Neural-network predictions.

TlPbAsS4 in #33 by ML-r2SCAN+rVV10 => A^U 0.7